# Surrogate-model predictions for materials that may not exist (not first-principles results)

BaZr0.25Hf0.75O3/NaSbO3 heterojunction grown on Ba0.5Ca0.5TiO3(001); an ML model of a dielectric-dependent hybrid with spin–orbit coupling (remark: this method failed a lab check); valence band offset of BaZr0.25Hf0.75O3 with respect to NaSbO3: 0.46 eV
amorphous Sb15Ga9Si2S59Se15; ML-hybrid DFT (HSE06) (remark: a learned potential made the glass); predicted electronic band gap ignoring tail states: 1.90 eV
HfAsSe (Immm, orthorhombic); ML-hybrid DFT (HSE06); predicted electronic band gap: 0.00 eV
V3Pt contact to 3C-SiC(110); ML-r2SCAN with HSE06 band edges (remark: this method failed a lab check); ΦBn: 0.42 eV
NbC(100)/monolayer InSe; ML-r2SCAN+rVV10 with HSE06 band edges (remark: this method failed a lab check); ΦBn: -0.02 eV
VCr2B6 (0001) surface (P6/mmm, hexagonal); ML-DFT (r2SCAN); O adsorption energy (r2SCAN): -1.45 eV
Zr5PtSi2 (Cmmm, orthorhombic); ML-DFT (r2SCAN); bulk modulus: 138 GPa
silver indium telluride (I-42d, tetragonal), interstitial Ag (Ag_{i}) diffusion, ion charge: 1, path: the easiest; ML-r2SCAN+rVV10 on a learned potential's paths; migration energy ΔEm: 0.17 eV